triclinic Ag4Hg3Ge2Se9 in P1 / ML-r2SCAN meta-GGA / high-frequency dielectric constant: 10